Estimates for ideal, clean interfaces

Crystal & Functional & Remark & Work of separation per unit area [J/m²] \\
\hline
P6322 Ni3N(11-21) on P63/mmc GaS(0001) & estimated r2SCAN+rVV10 & this method failed a lab check: work of separation & 0.89 \\
ζ-Fe2N-type W$_2$C (111)/cubic Rb$_2$SnCl$_6$ (100) junction & estimated r2SCAN+rVV10 & this method failed a lab check: work of separation & 0.68 \\